| Compound | Space group | Case | Theory | Result |
|---|---|---|---|---|
| TaPtAl | I4mm | - | ML-DFT (r2SCAN) | unscreened plasma energy of free electrons 3.84 eV |
| TaAs | R-3m | - | ML-r2SCAN+rVV10 | lowest plasmon 21.4 eV |
| SrAuNi4Ge2 | P-6m2 | - | ML-DFT (r2SCAN) | reflectance (dip in reflectance) 42.4 % |
| VAl8 | I4/mmm | - | ML-DFT (r2SCAN) | highest plasma frequency 4.75 eV |
| MgMnHfSe4 | Imm2 | - | ML-DFT (r2SCAN) | distance to the next valence band of its spin 0.064 eV |
| Ca3Gd8S6N6 | Cmc2_1 | absolute temperature 300 K | ML-DFT (r2SCAN) | heat capacity weighted anharmonic linewidth percent of frequency 2.36 |
| Sb2MnFeO8 | Cmmm | - | ML-r2SCAN+U | vibrational free energy (600 K) -27 meV/atom |
| CaPtTeO6 | P312 | - | ML-DFT (r2SCAN) | mean phonon frequency 396 cm-1 |
| Ba3In2Mg2 | C2/m | - | ML-DFT (r2SCAN) | permittivity at 633 nm (ε2) 12.4 |
| Nb3SBr3Cl4 | Fddd | - | ML-hybrid DFT (HSE06) | predicted least direct gap 1.54 eV |
| Ga4SnS8 | F-43m | at 300 K | ML-DFT (r2SCAN) | tunnelling percent of conductivity 8.0 |
| LaRhCu | Cmcm | - | ML-DFT (r2SCAN) | least unscreened plasma energy over polarisations 3.17 eV |
| C12H16F6Br2O4Cr2 | P-1 | - | ML-r2SCAN+rVV10 | Debye temperature 261 K |
| K2TiBr5Cl | I4mm | - | ML-r2SCAN+rVV10 | electron mass (in the ab plane) 1.78 m_e |
| BeZnSiO4 | P4_122 | - | ML-DFT (r2SCAN) | largest thickness coupling k2 0.00 % |
| Ba8P3NBr4 | R-3m | - | ML-r2SCAN+rVV10 shifted to the HSE06 gap | refractive index at long wavelengths 2.30 |